{"formula": "Te₃As₄Se₃", "sg": "P3̄m1", "xc": "ML-DD-r2SCANH with spin-orbit coupling", "predicted bandgap [eV]": 0.4}
{"formula": "amorphous HfO₂–Al₂O₃–SiO₂–Sc₂O₃ (43 mol% HfO₂, 18.4 mol% Al₂O₃, 30.4 mol% SiO₂, 8.2 mol% Sc₂O₃)", "xc": "ML-r²SCAN", "remark": "a learned potential made the glass", "static relative permittivity εr": 12}
{"formula": "HgSe", "sg": "C2/c", "xc": "ML-r2SCAN+rVV10", "remark": "without LO-TO splitting", "top zone-centre optical mode [cm-1]": 213}
{"formula": "CuRhO₂(101̄4) on top of MgSe₂(100)", "xc": "ML-r2SCAN+rVV10 with HSE06 band edges", "band offset VBM(CuRhO₂) − VBM(MgSe₂) [eV]": -0.2}
{"formula": "junction between Al₀.₃₇₅Ga₀.₆₂₅P₀.₅Sb₀.₅ and ZnS₀.₃₇₅Te₀.₆₂₅, strained to AlAs (110)", "xc": "ML-HSE06 with spin–orbit coupling", "remark": "this method failed a lab check", "band offset CBM(ZnS₀.₃₇₅Te₀.₆₂₅) − CBM(Al₀.₃₇₅Ga₀.₆₂₅P₀.₅Sb₀.₅) [eV]": 0.2}
{"formula": "BaRh₄S₈", "sg": "C2/m", "case": "(312̄) face", "xc": "ML-r²SCAN", "surface energy [J/m²]": 0.8}
{"formula": "Mn2CrGa", "sg": "Fm-3m", "case": "(110) surface", "xc": "ML-r²SCAN", "surface energy [J/m²]": 1.5}
{"formula": "junction between Hg₀.₆₈₇₅Mg₀.₃₁₂₅Te and Cd₀.₇₅Mg₀.₂₅Te, strained to CdTe (001)", "xc": "ML-HSE06 with spin–orbit coupling", "remark": "this method failed a lab check", "band offset VBM(Hg₀.₆₈₇₅Mg₀.₃₁₂₅Te) − VBM(Cd₀.₇₅Mg₀.₂₅Te) [eV]": 0.3}
{"formula": "NbTc on amorphous ZrO2", "xc": "ML-r²SCAN", "remark": "a learned potential made the glass; this method failed a lab check", "metal gate effective work function [eV]": 4.0}
{"formula": "NiGa₂Ge₂As₂", "sg": "R3̄m", "xc": "ML-r2SCAN+rVV10", "bulk elastic modulus [GPa]": 81}
{"formula": "Ca₆PtN₄", "sg": "P4₂/nmc", "xc": "ML-r²SCAN", "conduction-band effective mass [m_e]": 1.1}
{"formula": "β-BaCu₄S₃", "xc": "ML-r²SCAN", "remark": "without LO-TO splitting", "top zone-centre optical mode [cm-1]": 325}
{"formula": "amorphous Si₀.₄₈Y₀.₄₂Al₀.₁O₁.₃₃N₀.₂₇", "xc": "ML-r²SCAN", "remark": "a learned potential made the glass", "formation energy E_f [eV per atom]": -3.0}
{"formula": "CsCl-type FeTi", "case": "(211) face", "xc": "ML-r²SCAN", "WF [eV]": 3.7}
{"formula": "PdGa5 on Si(110)", "xc": "ML-r2SCAN with HSE06 band edges", "remark": "this method failed a lab check", "Schottky barrier Φn [eV]": 0.7}
{"formula": "Mn₂FeLu₇Pd₁₀", "sg": "P4̄m2", "xc": "ML-GGA-PBEsol", "predicted bandgap [eV]": 0.0}
{"formula": "a-Si₀.₆Mg₀.₄O₁.₆ gate dielectric on 4H-SiC", "xc": "ML-r2SCAN with hybrid band edges", "remark": "a learned potential made the glass; this method failed a lab check", "band offset CBM(Si₀.₆Mg₀.₄O₁.₆) − CBM(4H-SiC) [eV]": 2.1}
{"formula": "Gd₃GeSNO₈", "sg": "P1", "xc": "ML-r2SCAN, with HSE06's ε∞", "εs": 14}
{"formula": "Sr₃CdSi₂", "sg": "P2₁/c", "xc": "ML-HSE", "E_form [eV per atom]": -0.4}
{"formula": "KPO₃", "sg": "P2₁/c", "case": "Hᵢ center, under the most favorable growth conditions for the defect", "xc": "ML-r2SCAN with HSE06 band edges", "remark": "further charges may be stable", "formation energy (EF = Eg/2) [eV]": 1.4}
{"formula": "Zr₂Se", "sg": "Pnma", "case": "(110) face", "xc": "ML-r2SCAN+rVV10", "WF [eV]": 3.6}
{"formula": "LiCo₃Zn₄", "sg": "Im3̄m", "case": "(100) face", "xc": "ML-RPBE", "Ead of H using RPBE [eV]": -0.4}
{"formula": "ScTa₆C₂N₅", "sg": "P6₃/mmc", "case": "(213̄0) face", "xc": "ML-r²SCAN", "surface energy [J/m²]": 2.9}
{"formula": "amorphous SiO₂–Lu₂O₃–HfO₂ (65.9 mol% SiO₂, 22 mol% Lu₂O₃, 12.2 mol% HfO₂)", "xc": "ML-r²SCAN", "remark": "a learned potential made the glass", "static relative permittivity εr": 9}
{"formula": "GaSb", "sg": "P63mc", "case": "Ge on Sb's site, in the growth that favours it most", "xc": "ML-r2SCAN+rVV10 with HSE06 band edges", "remark": "further charges may be stable", "formation energy (EF = Eg/2) [eV]": -0.1}
{"formula": "amorphous SiO₂–La₂O₃–B₂O₃ (70.1 mol% SiO₂, 16.2 mol% La₂O₃, 13.6 mol% B₂O₃)", "xc": "ML-r²SCAN", "remark": "a learned potential made the glass", "static relative permittivity εr": 8}
{"formula": "CuHgBe2AlTe5", "sg": "C2221", "xc": "ML-HSE", "predicted bandgap [eV]": 2.0}
{"formula": "NaSn(BF₄)(SO₄)", "sg": "Pmmn", "xc": "ML-HSE", "predicted bandgap [eV]": 5.8}
{"formula": "amorphous Te₅₆Si₃₈Ge₆", "xc": "an ML model of a learned potential", "mass density ρm [g cm⁻³]": 4.2}
{"formula": "BiAsO₃", "sg": "P2/c", "case": "(101) face", "xc": "ML-r²SCAN", "ionization energy [eV]": 5.6}
{"formula": "Y₂MgO₄", "sg": "Pnma", "case": "Zn_{Y} center", "xc": "ML-r2SCAN with HSE06 band edges", "remark": "further charges may be stable", "(+/0) level relative to the valence band maximum [eV]": 0.9}
{"formula": "junction between In₀.₂₅Ga₀.₇₅As₀.₆₂₅P₀.₃₇₅ and Al₀.₆₈₇₅Ga₀.₃₁₂₅As₀.₇₅P₀.₂₅, strained to GaAs (001)", "xc": "ML-HSE06 with spin–orbit coupling", "remark": "this method failed a lab check", "band offset VBM(In₀.₂₅Ga₀.₇₅As₀.₆₂₅P₀.₃₇₅) − VBM(Al₀.₆₈₇₅Ga₀.₃₁₂₅As₀.₇₅P₀.₂₅) [eV]": 0.4}